* Ag2IrO5 [C2/c, no. 15]: ML-DFT-r2SCAN K0 102 GPa
* Br3Cl2H5O5Sn5 [P-4m2, no. 115]: ML-DFT-r2SCAN K0 15.8 GPa
* Ce3CsHf6N12 [P31m, no. 157]: ML-DFT-PBEsol K0 102 GPa
* F12HgZn6 [P2_1/c, no. 14]: ML-r2SCAN+U K0 89 GPa
* At2La3O9Pd [Immm, no. 71]: ML-DFT-r2SCAN K0 107 GPa
* BeLaN3Th [P2_1/m, no. 11]: ML-DFT-r2SCAN K0 141 GPa
* Ir2K2O7 [I4mm, no. 107]: ML-DFT-r2SCAN K0 100 GPa
* SnTiPt2 [P21/m]: ML-DFT-r2SCAN K0 163 GPa
* Ge2SbY4 [I-42d, no. 122]: ML-DFT-r2SCAN K0 68 GPa
* Be2PdRe4Si3 [P4/mbm, no. 127]: ML-DFT-r2SCAN K0 253 GPa
* Pb2ReS6Ti [C2/m, no. 12]: ML-DFT-r2SCAN K0 60 GPa
* Al4Cr7Nb5 [R3m, no. 160]: ML-DFT-PBEsol K0 197 GPa
* Sc2TiV18GeSb2 [P31m]: ML-DFT-r2SCAN K0 143 GPa
* As2Mn3Pt [P-4m2, no. 115]: ML-DFT-r2SCAN K0 93 GPa
* Ba2PdZn [P-3m1, no. 164]: ML-DFT-r2SCAN K0 18.7 GPa
* AlO2Pd [P6_3/mmc, no. 194]: ML-DFT-r2SCAN K0 208 GPa
* La3N2Sn [Pmmn, no. 59]: ML-r2SCAN+rVV10 K0 66 GPa
* ordered Ba1.5Sr0.5Si [Pmma, no. 51]: ML-r2SCAN+rVV10 K0 25.0 GPa
* Ba3RhO6 [C2/m]: ML-DFT-r2SCAN K0 96 GPa
* ordered Si0.75Ge0.25Te [Pm-3m, no. 221]: ML-r2SCAN+rVV10 K0 63 GPa
* In2RhSi [P4_2/mnm, no. 136]: ML-r2SCAN+rVV10 K0 101 GPa
* Fe3O6Sc [Ia-3, no. 206]: ML-DFT-r2SCAN K0 196 GPa
* AuBaLuSe3 [Cmcm, no. 63]: ML-DFT-r2SCAN K0 50.9 GPa
* Mg2Sn9SbPt6 [P21/c]: ML-DFT-r2SCAN K0 101 GPa